CaNi7O12 (Im-3), (100) surface by ML-r2SCAN -> surface energy 1.56 J/m2
monoclinic LaY₂GaO₆ (Cc, No. 9), at a temperature of 300 K by ML-r2SCAN -> isotopically pure lattice thermal conductivity 3.4 W/(m K)
monoclinic La₆Sb₃P₂Se (C2/m, No. 12) by ML-r2SCAN+rVV10 -> bulk modulus 66 GPa
tetragonal Sr₂AlO₃Cl (P4/nmm, No. 129) by ML-r2SCAN -> electronic permittivity by r2SCAN 3.29
PrHg (110)/La₂O₂Se (0001) by ML-r2SCAN+rVV10 (remark: this method failed a lab check) -> work of separation 1.12 J/m²
Sr₀.₅Pb₀.₅TiO₃/K₀.₅Na₀.₅NbO₃ heterojunction (substrate: Ba₀.₅Pb₀.₅SnO₃(001)) by an ML model of a dielectric-dependent hybrid+SOC (remark: this method failed a lab check) -> hole barrier from the first layer into the second 0.56 eV
(110) tetragonal AgLiMgGeSe₄ surface (I4̄, No. 82) by an ML model of the study of adsorption in HSE06 (starting from r2SCAN's structures) -> adsorption energy of CO by HSE06 -0.53 eV
Sn (I41/amd), dilute Zr solute by ML-r2SCAN -> heat of solution from its element 0.24 eV
cubic barium indium niobate (Fm3̄m, No. 225), K_Ba center by an ML model of the study of a defect (r2SCAN, against HSE06's band edges, with one trapped carrier's self-interaction removed) (remark: further charges may be stable) -> defect's formation energy in mid-gap, under the growth that favours it -0.55 eV
F-43m ZnTe(110) on I-42d CuGaS2(101) by ML-r2SCAN+rVV10 with HSE06 band edges -> valence offset (film less substrate) 0.29 eV
Sn₃₀As₃₇Sb₂₃Se₁₀ glass by ML-r2SCAN+rVV10 (remark: a learned potential made the glass) -> density 5.82 g/cm³
W (110)/Sr-terminated orthorhombic perovskite-type SrHfO₃ (101) stack by ML-r2SCAN+rVV10 with HSE06 band edges -> electron barrier 1.63 eV
a-Mg₀.₈Ti₀.₂O₁.₂/Ge interface by ML-r2SCAN with hybrid band edges (remark: a learned potential made the glass; this method failed a lab check) -> electron barrier 2.45 eV
HfGe₂/AlGaN₂ (101̄0) contact by ML-r2SCAN with HSE06 band edges (remark: this method failed a lab check) -> electron barrier 1.41 eV
cubic Mg₁₂V₄S₁₅Cl (I4̄3m, No. 217) by ML-HSE06 with spin-orbit coupling -> estimated band gap 1.74 eV
La2Pt4InGe3 (P-4m2) by ML-r2SCAN -> bulk modulus 130 GPa
Ag(001) on SiO2(0001) (quartz structure) by ML-r2SCAN+rVV10 with HSE06 band edges -> electron barrier 1.93 eV
PbHf0.25Sn0.75O3/Sr0.5Ca0.5HfO3 on La0.5Y0.5Ga0.25Sc0.75O3(001) by an ML model of a dielectric-dependent hybrid+SOC (remark: this method failed a lab check) -> electron barrier from the first layer into the second 2.21 eV
a-SiO₂/a-HfO₂ (oxide layer: 75% Gd + 25% La) by ML-r2SCAN (remark: a learned potential made the glass; this method failed a lab check; the HfO2 is largely crystalline) -> threshold shift -0.506 V
Be dissolved in Pd at 850 K by ML-r2SCAN -> free energy of segregation to grain boundaries -0.51 eV
ZnGeP₂ (100)/ZnO (101̄0) by ML-r2SCAN+rVV10 (remark: this method failed a lab check) -> work of separation 1.22 J/m²
YS on GaN(000-1) by ML-r2SCAN with HSE06 band edges (remark: this method failed a lab check) -> electron barrier 0.26 eV
KAg2VO4 (R-3) by ML-r2SCAN -> formation energy -1.62 eV/atom
monoclinic RbNbCl₆ (C2/c, No. 15) by ML-DD-r2SCANH with spin-orbit coupling -> estimated band gap 4.54 eV
NaGeSbTe3 (P3m1), neutral Te vacancy, Te-rich by ML-r2SCAN+rVV10 -> formation energy 1.78 eV
Na2TcPb (P-6m2) by ML-r2SCAN -> formation energy 0.11 eV/atom
cubic ZnS (110) deposited on RbLaO₂ (0001) by ML-r2SCAN+rVV10 with HSE06 band edges -> valence offset (film less substrate) -2.75 eV
rhombohedral MnCr₂TiO₆ (R3, No. 146) by ML-r2SCAN+U (remark: without LO-TO splitting) -> highest zone-center phonon frequency 679 cm-1
(ZnO)₀.₈₁(Al₂O₃)₀.₁₉ glass by ML-r2SCAN+rVV10 (remark: a learned potential made the glass) -> Young's modulus 99 GPa
Pd (111)/pseudobrookite-type Ta₃N₅ (011) stack by ML-r2SCAN+rVV10 with HSE06 band edges -> electron barrier 0.52 eV
tetragonal Al₆In₈Ga₃Sb₁₇ (P4/m, No. 83) by ML-GW (G0W0 from r2SCAN) -> estimated band gap 0.89 eV
tetragonal NaSrGaTeO₆ (I4̄, No. 82) by ML-r2SCAN -> estimated band gap 1.78 eV